# A fitted model's guesses for possibly hypothetical materials

We ran ML-r2SCAN and HSE06 on BaHg2As2 (I41/amd) and found that its static ε_r is 18.1.
We ran ML-HSEsol on SrPbSc2Se2S4 (Pmn21) and found that its static ε_r is 27.6.
When Ba3Mn2MoO9 (P63/mmc) is calculated with ML-r2SCAN+U and HSE06, the static ε_r is 25.8.
When WSb2O6 (P-1) is calculated with ML-DFT (r2SCAN), the static ε_r is 40.7.
When NdP3O9·3H2O (P-6) is calculated with ML-DFT (r2SCAN), the static ε_r is 6.17.
When La2TiO2S3 (P4/nmm) is calculated with ML-DFT (r2SCAN), the static ε_r is 27.8.
When CaHf3O4F6 (Fm-3m) is calculated with ML-DFT (r2SCAN), the static ε_r is 15.2.
We ran ML-r2SCAN and r2SCAN+rVV10 on Sr2Mg2Bi2S (I4/mmm) and found that its static ε_r is 22.3.
When AgGaO2 (R-3m) is calculated with ML-DFT (r2SCAN), the static ε_r is 10.6.
We ran ML-r2SCAN0 on ZnSiF6 (P-31c) and found that its static ε_r is 5.24.
When MgInGaSiN4 (I4mm) is calculated with ML-r2SCANh, the static ε_r is 10.4.
We ran ML-DFT (r2SCAN) on NaFeRh4O8 (F-43m) and found that its static ε_r is 11.8.
We ran ML-DFT (r2SCAN) on RuAsSe (P21/c) and found that its static ε_r is 26.7.
We ran ML-DFT (r2SCAN) on Gd2ScTeO6 (P31m) and found that its static ε_r is 19.4.
We ran ML-r2SCAN+U and HSE06 on Ni15Ti4O24 (P-3m1) and found that its static ε_r is 10.9.
When Mg3ScN3 (Pnma) is calculated with ML-DFT (r2SCAN), the static ε_r is 18.2.
We ran ML-DFT (r2SCAN) on Cu2Zn2O3 (C2) and found that its static ε_r is 9.7.
We ran ML-DFT (r2SCAN) on DyErAl3Bi3O12 (Pm) and found that its static ε_r is 42.1.
We ran ML-r2SCAN and HSE06 on KMgF3 (Pm-3m) and found that its static ε_r is 6.38.
When double perovskite La2NiPtO6 is calculated with ML-r2SCAN+U and HSE06, the static ε_r is 17.8.
When CeMgSbO (P4/nmm) is calculated with ML-r2SCAN+U and PBEsol+U, the static ε_r is 25.5.
We ran ML-r2SCAN and r2SCAN+rVV10 on MgAs2S4 (R-3m) and found that its static ε_r is 101.
When CaGe7N10 (Pc) is calculated with ML-DFT (r2SCAN), the static ε_r is 13.8.
When Ba2ScVO6 (Cmc21) is calculated with ML-DFT (r2SCAN), the static ε_r is 14.7.